Surrogate-model predictions

compound, theory, remark, work of separation [J/m²]
Fm-3m Co2FeAl(100) on P4/nmm LaSF(001), ML-r2SCAN+rVV10, this method failed a lab check: work of separation, 2.6
P-421c Pd4Se(001) on P21/m ZrSe3(101), ML-r2SCAN+rVV10, this method failed a lab check: work of separation, 1.8
Pd7Se4(110) covered by Ta2GaC(0001), ML-r2SCAN+rVV10, -, 4.2
Fm-3m Pb(111) on Fm-3m Rb2TeCl6(100), ML-r2SCAN+rVV10, this method failed a lab check: work of separation, 0.2